Estimates, from a fitted model

# ML-estimated optical dielectric constant; ML-estimated heat of formation [eV/atom]; ML-estimated rigidity modulus [GPa]; ML-estimated E_g [eV]; ML-estimated polycrystalline bulk modulus [GPa]
Ge3Na2S10SeTa2: 6.3, -0.84, 16, 1.91, 28.9
Ge3Mg6P8: 8.2, -0.50, 33, 1.75, 62
MnBi0.07Sb1.93Te4: 30.3, -0.24, 17, 0.17, 29.5
Pb0.96Ga0.04Cl2: 4.70, -1.24, 10, 4.24, 30.5
Al0.86In0.14N: 4.42, -1.40, 110, 4.64, 187
Al0.256Ga0.384In0.13Co0.23N (P63mc): 5.4, -0.68, 90, 2.42, 179
BaBe3Cd3Te7: 7.2, -0.65, 20, 2.12, 40.6
Bi4S12Si3: 8.6, -0.54, 19, 1.52, 32.4
I5LuNa2: 3.59, -1.51, 6.7, 4.05, 12.9
MoO11P6: 3.05, -2.04, 20, 2.75, 25.3
B3InO6: 2.93, -2.51, 65, 5.24, 119
Pt0.064Fe0.256Ti2S4: 15.7, -1.41, 36, 0.26, 65
F3LiMn: 2.04, -3.05, 34, 7.22, 74
Nb2O13S4: 3.66, -1.80, 17, 3.38, 20.0
Cr2GaLaO9W: 5.1, -2.60, 80, 2.19, 168
Fe3SrNb2O9: 5.2, -2.44, 62, 1.47, 152
Sr2Mg2Fe12O22: 4.83, -2.04, 57, 1.98, 151
O7Yb2Zr2 (Fd-3m): 4.23, -3.76, 90, 3.82, 182
CaNi3O12Ti4: 5.6, -2.71, 110, 2.25, 206
Pb0.9Ba0.1I2: 6.9, -0.72, 7.3, 2.45, 15.2
As2Be: 10.1, -0.25, 49, 1.22, 71
AsCa2: 9.8, -1.09, 33, 0.70, 48.7
Cr6Cd4S13: 7.2, -0.89, 32, 1.61, 95
Cd2O3Zn: 4.66, -1.46, 37, 2.69, 134
Al1.16Ga2.84Bi2O9: 4.11, -2.10, 58, 2.92, 112
AlS: 5.9, -1.22, 21, 2.64, 31.9
AsCl5: 3.38, -0.59, 4.4, 3.05, 7.6
Sr3Fe1.85Ca0.15O5Cl2: 4.16, -2.62, 39, 2.21, 85
AsF3: 2.27, -2.19, 7.0, 6.23, 9.1
Al0.576Ga0.23B0.064Au0.13N (P63mc): 4.84, -1.05, 90, 3.16, 183
Cr2FeO8Rb: 4.19, -1.80, 19, 1.52, 31.5
PbHf0.49Ti0.51O3: 5.8, -2.62, 46, 3.54, 100